# Properties predicted by machine learning for real and hypothetical materials (not calculations)

ML-r2SCAN gives TiSnC4O12 (I-42d) an elastic shear modulus of 26 GPa. ML-r2SCAN gives Au2Sn12Cu6Mg (R3m) a bulk modulus of 74 GPa. ML-r2SCAN with HSE06 band edges gives LaZn on 6H-SiC(000-1) (remark: this method failed a lab check) a barrier height ΦBn of 2.0 eV. ML-r2SCAN+rVV10 gives TaN(100)/single-layer antimonene a work per unit area to rigidly separate the interface of 2.3 J/m². ML-r2SCAN gives the interface between Hf2Pd and AlP(001) an interface energy per unit area of 0.4 J/m². an ML model of the study of a defect (r2SCAN, against HSE06's band edges) predicts that a tin-on-germanium substitution (Sn(Ge)) in CdCu2GeSe2S2 (C2) (remark: further charges may be stable) has a mid-gap defect formation energy in the most favourable chemical-potential limit of 0.4 eV. ML-r2SCAN+rVV10 predicts that non-crystalline Hf0.82Si0.13Ti0.05O2 (remark: a learned potential made the glass) has a modulus of elasticity of 135 GPa. ML-r2SCAN+rVV10 predicts that CuAl(11-2) on top of Pd4S(001) (remark: this method failed a lab check) has an ideal work of separation (W_sep) of 4.3 J/m². ML-DD-RSH-CAM predicts that interstitial scandium (Sc(i)) in Sc2GaN3 (P-3m1) (remark: further charges may be stable) has an ε(+/0) − Ev of 2.0 eV. ML-r2SCAN predicts that AlZn2AgS4 (110) (I-42m) has a surface energy of 0.5 J/m². an ML model of a learned potential predicts that non-crystalline Si0.32Sb0.21Te0.47 has a mass density (ρ) of 4.7 g/cc. ML-r2SCAN+rVV10 with HSE06 band edges predicts that I4/mcm CuAl2(211) on P4mm BaTiO3(100) (remark: this method failed a lab check) has a barrier height ΦBn of 0.1 eV.